Rough figures, taken from calculations and perturbed at random

- monoclinic HfO2 (P21/c), Sn on Hf's site next to a vacancy of Hf: approximate hybrid DFT (HSE06) (remark: the host may rearrange around Sn_Hf–v_Hf(-2); Sn_Hf–v_Hf(-4) may not be converged; Sn_Hf–v_Hf can rearrange into a lower defect) (-2/-4) charge transition level above the VBM 2.22 eV
- anatase titanium dioxide, Sn_i diffusion, +4 charge state: approximate DFT (r2SCAN) (remark: In r2SCAN a form with the displaced host atom further from the guest, or the host further rearranged, lies up to 0.2 eV below the lowest compact form) migration barrier for 3D diffusion 1.34 eV
- 2H-WSe2 (P63/mmc), O on Se's site next to P on Se's site: approximate hybrid DFT (HSE06) binding energy of the complex (positive = bound) for neutral defects 0.28 eV
- diamond (carbon), pair made of an O substitutional and a Sn substitutional (OC–SnC): approximate hybrid DFT (HSE06) (+2/+1) charge transition level above the VBM 0.14 eV
- cubic gallium arsenide, pair made of a Mg-on-Ga substitution and a Mg-on-Ga substitution (MgGa–MgGa): approximate hybrid DFT (HSE06) binding energy of the complex (positive = bound) for neutral defects -0.75 eV
- θ-Al2O3 (C2/m), Hf on Al's site next to a vacancy of O: approximate hybrid DFT (HSE06) binding energy of the complex (positive = bound) for Hf_Al[+1] + v_O[0] -> (Hf_Al–v_O)[+1] 0.3 eV
- α-quartz GeO2 (P3121), P on Ge's site next to Si on Ge's site: approximate hybrid DFT (HSE06) binding energy of the complex (positive = bound) for EF = Ev + Eg/2 -0.34 eV
- diamond-cubic germanium, S_i diffusion, neutral: approximate DFT (r2SCAN) migration barrier for 3D diffusion 1.39 eV